Estimates, from a fitted model

# ML-estimated Poisson's ratio σ; ML-estimated melting point [kelvins]; ML-estimated bulk modulus [GPa]
Rh0.97Ti0.03F3 is 0.25, 1014, 52
CdIn₃.₆Al₀.₄As₄S (space group R3m) is 0.31, 1249, 60
CaSm2Al2O7 is 0.23, 2070, 170
FeRh₂Si is 0.33, 1604, 240
TaN₀.₀₇₉₂C₀.₉₁₀₈ (space group Fm-3m) is 0.23, 3770, 350
Zn₃Sb₁.₉₉Te₀.₀₁ is 0.33, 906, 52
CuIn₂Nb₂Zr₂O₁₃ is 0.32, 1861, 170
Sn₇Te₁₂ is 0.30, 816, 31
Fe₂AlGe₂ is 0.25, 1239, 130
H₁.₉₅Rh₀.₀₅ is 0.27, 48.1, 1.8
La₃P₃Pb₂S₁₄ is 0.28, 1300, 40
RbZr2N3 (space group C2/c) is 0.29, 2018, 110
Co₄InSc is 0.32, 1496, 150
Y₂MgSi₂ is 0.19, 1923, 79
Ti3Si0.36Ge0.64C2 is 0.20, 2462, 180
SnTe₅ is 0.31, 709, 30